## NiO$_2$ in P$\bar{3}$m1, no. 164, Mn$_{Ni}$ center
ML-HSE06 results
remark: further charges may be stable
(0/-1) level relative to the valence band maximum: 1.74 eV

## Fr2Zn3SiAs4 in C222
ML-r2SCAN+rVV10 results
average electron effective mass: 0.249 m₀

## W$_2$YCuO$_8$ in P1, no. 1
ML-r2SCAN results
E$_{form}$: -2.47 eV per atom

## non-crystalline 58.7Ta$_2$O$_5$·28.6GeO$_2$·12.7TiO$_2$
ML-r2SCAN results
remark: a learned potential made the glass
dielectric constant κ (static): 16.4